Surrogate-model predictions

Formula & Theory & Remark & Result \\
\hline
C40 NbGe₂(101̄0)/orthorhombic SrCO₃(101) interface & surrogate r2SCAN+rVV10 & this method failed a lab check: work of separation & work of separation (WoS) 0.83 J m⁻² \\
hexagonal ScB₂(112̄0)/cubic SrMnO₃(100) interface & surrogate r2SCAN+rVV10 & this method failed a lab check: work of separation & work of separation (WoS) 3.75 J m⁻² \\
P42/mnm TaO2(100) on Pm-3m VTc(111) & surrogate r2SCAN+rVV10 & - & work of separation (WoS) 2.55 J m⁻² \\
orthorhombic CuTe(001)/hexagonal TiB₂(101̄2) interface & surrogate r2SCAN+rVV10 & - & work of separation (WoS) 1.43 J m⁻² \\
cubic InP(100)/defect chalcopyrite ZnIn₂Se₄(100) interface & surrogate r2SCAN+rVV10 & - & work of separation (WoS) 2.43 J m⁻² \\
Heusler Co₂MnSn(110)/hexagonal Mo₂GaC(101̄0) interface & surrogate r2SCAN+rVV10 & - & work of separation (WoS) 2.66 J m⁻² \\
hexagonal NbSi₂(101̄0)/orthorhombic ScAlN₂(010) [wurtzite (10-10)] interface & surrogate r2SCAN+rVV10 & this method failed a lab check: work of separation & work of separation (WoS) 3 J m⁻² \\
cubic ScAs(100)/cubic VN(100) interface & surrogate r2SCAN+rVV10 & - & work of separation (WoS) 1.17 J m⁻² \\
Nb(110)/Ti-terminated PbTiO₃(100) stack & surrogate r2SCAN+rVV10 & this method failed a lab check: a work of adhesion's change between two substrates & interfacial cleavage energy 2.52 J m⁻² \\
delafossite PtCoO₂(011̄2)/tetragonal TeO₂(110) interface & surrogate r2SCAN+rVV10 & this method failed a lab check: work of separation & work of separation (WoS) 0.79 J m⁻² \\
Bi(0001)/Ni₂B(101) stack & surrogate r2SCAN+rVV10 & this method has passed no lab check, and failed one on pairs that react & interfacial cleavage energy 1.89 J m⁻² \\
cubic Mo₃Si(100)/trigonal CaZn₂P₂(0001) interface & surrogate r2SCAN+rVV10 & this method failed a lab check: work of separation & work of separation (WoS) 2.55 J m⁻² \\